Formula  Symmetry  System  Method  Remark  Result
interface of β-Ga1.25Al0.75O3 with β-AlGaO3, strained to β-Ga2O3 (010)  -  -  an ML model of a dielectric-dependent hybrid + spin-orbit coupling  this method failed a lab check  electron barrier from the first layer into the second 0.31 eV
Ba3GeO  P63cm  -  ML-HSE06  -  formation energy -1.38 eV/atom
1L-SnS2 supported on Pd(111)  -  -  ML-r2SCAN+rVV10 with HSE06 band edges  this method failed a lab check  electron barrier 0.38 eV
non-crystalline Y2O3-SiO2-ZrO2 (29.9 mol% Y2O3 and 18.2 mol% ZrO2, balance SiO2)  -  -  ML-r2SCAN+rVV10  a learned potential made the glass  Young's modulus 101 GPa
interface of In0.0625Ga0.9375As0.25P0.75 with InP, strained to AlAs0.625P0.375 (001)  -  -  ML-HSE06 + spin-orbit coupling  this method failed a lab check  electron barrier from the first layer into the second -0.39 eV
CuAlSe2(101) covered by La4O4Se3(100), lattice match 2  -  -  ML-r2SCAN+rVV10  this method failed a lab check  work of separation 0.72 J/m²
LaTh  P4/mmm, tetragonal  -  ML-PBEsol  -  resistivity at 300 K 34.7 μΩ cm
Pb3Al(PO4)3  Cc, monoclinic  -  ML-HSE06  -  formation energy -2.18 eV/atom
La(001)/Hf-terminated SrHfO3(101)  -  -  ML-r2SCAN+rVV10 with HSE06 band edges  -  electron barrier 1.00 eV
V3As8P21Se42S6  P21/m  -  ML-r2SCAN and r2SCAN+rVV10  -  electronic permittivity 7.32
MgF2(100)/Ag2ZnSnS4(001) heterointerface  -  -  ML-r2SCAN+rVV10 with HSE06 band edges  -  valence offset (film less substrate) -6.17 eV
interface of KNb0.75Ta0.25O3 with NaSbO3, strained to GdScO3 (001)  -  -  an ML model of a dielectric-dependent hybrid + spin-orbit coupling  this method failed a lab check  electron barrier from the first layer into the second -0.65 eV
LiCrSiO4  Imma  neutral O vacancy, O-rich  ML-r2SCAN+U  -  formation energy 6.01 eV
Pb(001)/OsB2(210)  -  -  ML-r2SCAN+rVV10  this method failed a lab check  work of separation 1.56 J/m²
Ga32C16Se8S7O  R3m, rhombohedral  C–S antisite pair, charge: 0  ML-r2SCAN  -  energy to exchange two nearby atoms 1.94 eV
Ge2SiO6  C2/c, monoclinic  -  ML-HSE06, on the structure from r2SCAN  -  electronic permittivity in HSE06 2.43